Estimates, from a fitted model

# ML-estimated Debye temperature θ_D [K]; ML-estimated volume per atom [Å³ per atom]; ML-estimated enthalpy of formation from the elements [eV per atom]; ML-estimated room-temperature thermal conductivity [W/(m K)]
Al2Ge = 370, 18.71, -0.06, 41
ZrNbSe = 320, 19.17, -0.97, 10
N0.8S0.2 = 200, 15.37, 0.75, 3.7
Pt2La2O7 = 390, 13.21, -2.19, 5.3
CrGeSe3 = 230, 22.2, -0.54, 2.8
Sc2Ti4O = 420, 16.67, -0.97, 5.4
Cd2Ca3S5 = 310, 22.4, -1.74, 2.1
SrCr2P2 = 340, 18.16, -0.75, 19